A machine-learned model estimated all of the following values to approximate the stated functional; they are not calculations or measurements. Some random noise has been added.

We consider the Cu_i defect and the Cu interstitial side by side in α-Al2O3, for which the ML-predicted HSE06 pair binding energy (neutral charge states, negative if unbound) is -0.2 eV.
In the case of the Zr interstitial bound to the Be4V complex in Si (remark: all defects neutral), the interstitial-to-cluster binding energy from ML-predicted HSE06 is about 2.1 eV.
For the relaxed work of separation for an overlayer of Au(001) on rock salt-type TiN(001) with 8.7 atoms/nm² of Cl at the buried interface (remark: this method has passed no lab check, and failed one on pairs that react), the ML-predicted r2SCAN+rVV10 value is 0.7 J/m².
According to ML-predicted r2SCAN, the segregation energy (energy change on moving the dopant from inside the semiconductor to its most stable interface site) for the Li interstitial at the boundary between SiGe3(001) and a film of amorphous Dy0.6Hf0.4O1.7 (remark: an idealized interface; a learned potential made the glass) equals about -2.4 eV.
At the ML-predicted r2SCAN level, the interfacial work of separation for a film of CuPd(110) on anti-anatase-type Mo2N(001) with a sheet density of 6.9e14 F atoms per cm² at the interface (remark: not checked against measurements) is 1.0 J/m2.
In this work, the complex binding energy (sum of the two neutral formation energies minus that of the neutral pair) for the 1NN complex of the N_Sb substitutional defect with one P atom in place of a host Sb atom in zinc-blende GaSb at the ML-predicted HSE06 level is about 0.03 eV.
With the ML-predicted r2SCAN functional, the segregation energy (negative when the best interface site is more stable than a site inside the semiconductor) for the ZrH/Si(110) heterointerface hosting an interstitial Co atom (remark: an idealized interface) works out to -2.3 eV.
The ML-predicted r2SCAN functional places the relaxed separation energy per unit area for a film of Zr(0001) on TiSi(110) (FeB structure) with a sheet density of 1.3e15 H atoms per cm² at the interface (remark: not checked against measurements) at 2.6 J/m2.
For a system consisting of substitutional Ga on the Si site adjacent to Sc substituting for Si in SiGe, the ML-predicted HSE06 complex binding energy (sum of the two neutral formation energies minus that of the neutral pair) is about 0.09 eV.
Using ML-predicted HSE06, we find that the pair binding energy (energy of the isolated neutral defects minus that of the neutral pair) for the first-neighbour pair formed by an interstitial Mo atom and a substitutional C atom in silicon is -0.1 eV.
As for SiGe, ordered as zinc blende (the real alloy is random) with the Sn_Ge substitutional defect sitting right next to N substituting for Si, the neutral complex binding energy with ML-predicted HSE06 comes out at 0.63 eV.
The predicted interstitial binding energy (relative to the existing neutral cluster and a distant neutral interstitial, positive if bound) for a single Na interstitial attached to a cluster of four As substituted next to a vacancy in silicon, using ML-predicted HSE06, is 2.05 eV.
ML-predicted HSE06 binding energy (separated minus paired, all defects neutral) for N on the O sublattice with substitutional Cl on the O site as its nearest neighbour in litharge-type SnO: 1.52 eV.
This section concerns monolayer MoSe2 containing an adsorbed Hf atom and the Pd-on-Mo substitution as nearest neighbours, whose pair binding energy (neutral charge states, negative if unbound) in ML-predicted HSE06 is about 3.15 eV.
Result for one Co atom in place of a host Ti atom directly beside an interstitial Cl atom in rutile TiO2, ML-predicted HSE06 level, neutral-pair binding energy: 1.1 eV.
Next is the B-on-Ce substitution adjacent to a single O vacancy in fluorite CeO2, where ML-predicted HSE06 puts the neutral-pair binding energy (positive when the pair is more stable than its separate neutral parts) at about 0.6 eV.
The binding energy (neutral pair relative to its separate neutral parts, positive if bound) for substitutional Si on the O site next to interstitial vanadium in θ-Al2O3, according to ML-predicted HSE06, is about 3.83 eV.
